Calculated results with some random noise added

Task: estimate the approximate HSE result for F_{O}-N_{O} in ferroelectric orthorhombic hafnium oxide.
Answer: transition level below conduction band (+1/0) 4.2 eV